Output of a DFT surrogate for possibly hypothetical materials.

an ML model of a dielectric-dependent hybrid + SOC run on SrTi0.5Zr0.5O3/LaScO3 heterojunction grown on SrTiO3(001) (remark: this method failed a lab check) finished: conduction band lineup (LaScO3 measured from SrZr0.5Ti0.5O3) = 1.82 eV
ML-DFT-r2SCAN run on monoclinic Na3LiNp2S6 (C2/m, monoclinic) (remark: without LO-TO splitting) finished: highest phonon wavenumber at q = 0 (without LO–TO splitting) = 315 1/cm